Estimates, from a fitted model

Columns: ML-estimated band gap energy [electron-volts]; ML-estimated compression modulus [gigapascals]; ML-estimated heat of formation [eV/atom]
Ba<sub>0.7</sub>Eu<sub>0.3</sub>Lu<sub>2</sub>S<sub>4</sub> = 2.10 70 -2.36
MgMo<sub>0.3</sub>W<sub>0.7</sub>O<sub>4</sub> = 3.65 140 -2.55
Sr9PrFe6ClO16 = 1.79 100 -2.61
SnZr0.4Ti0.6Se3 = 0.72 33 -0.96
LiNdGeSe<sub>4</sub> = 2.06 38 -1.27
Zn(GdO3)2 = 4.51 130 -2.55
SbPRu = 0.59 140 -0.39
NaSmTe<sub>2</sub> = 2.01 30 -1.51
SrSnTe<sub>3</sub> = 0.57 28 -0.87
SnH<sub>5</sub>CI<sub>1.44</sub>Br<sub>1.56</sub>N<sub>2</sub> = 1.92 10 -0.34
Ho1.9Cr0.1STe2 = 0.94 53 -1.75
Ba<sub>1.32</sub>Sr<sub>0.68</sub>ZnMoO<sub>6</sub> = 2.77 130 -2.60
Rb4PdI6 = 1.49 11 -1.26
Bi1.96Sb0.04Se3 = 0.39 41 -0.28
CdSiAs<sub>0.68</sub>P<sub>1.32</sub> = 2.02 80 -0.25
Al<sub>0.6</sub>Ga<sub>0.4</sub>Sb = 1.31 57 -0.25
Na3Si0.1P0.9 = 1.29 25 -0.43
SbPPbS<sub>4</sub> (No. 14) = 2.09 26 -0.39
Fe<sub>2</sub>H<sub>2</sub>MnS<sub>4</sub> = 1.57 43 -0.55
ZnTl<sub>2</sub>SnS<sub>4</sub> = 1.88 28 -0.57
Tl<sub>2</sub>GeSe<sub>3</sub> = 1.40 20 -0.38
NdTaSe<sub>4</sub> = 0.84 60 -1.38
In<sub>4</sub>AsP<sub>3</sub> (No. 215) = 1.11 65 -0.34
Sr2SiBr2O3 = 6.01 48 -3.04
Cs<sub>2</sub>ZrBr<sub>2</sub>Cl<sub>4</sub> (No. 225) = 4.07 13 -2.20
Ag2VP3O11 = 2.06 62 -2.05
Na<sub>3</sub>FeO<sub>4</sub> (sodium ferrate(V)) = 1.16 51 -1.63
Nd0.98Sm0.02CuO2 = 3.22 110 -2.52
Cu<sub>2.02</sub>Zn<sub>0.91</sub>Ge<sub>1.04</sub>O<sub>2.57</sub>Se<sub>1.43</sub> (No. 82) = 1.61 80 -1.02
KNa<sub>3</sub>Se<sub>2</sub> (No. 12) = 2.52 24 -1.26
VSr<sub>2</sub>AlO<sub>6</sub> = 2.38 160 -3.17
Ba<sub>1.98</sub>Hg<sub>0.02</sub>SmInTe<sub>5</sub> = 1.34 32 -1.47